Estimated by a model fitted to DFT

Pbcn Mo2C(101) on I41/amd ScVO4(100) / ML-estimated r2SCAN+rVV10 (remark: this method failed a lab check: work of separation) / work of interfacial separation: 2 J m⁻²